Estimated by a model fitted to DFT

At the ML-r2SCAN+rVV10 level, tetragonal CoGa₃(111) with a hexagonal vanadium aluminum carbide (0001) overlayer shows an interface separation energy of 4.09 J/m^2.

At the ML-r2SCAN+rVV10 level, fcc palladium(100) with an orthorhombic titanium monosilicide (210) overlayer shows an interface separation energy of 4.23 J/m^2.

According to ML-r2SCAN+rVV10, orthorhombic magnesium tetraboride (001) with a titanium dioxide (101) (P4₂/mnm) overlayer has an interface separation energy of 2.34 J/m^2.

According to ML-r2SCAN+rVV10, P-62m Pd2Si(10-10) on P63/mmc TiSe(10-10) has an interface separation energy of 1.92 J/m^2.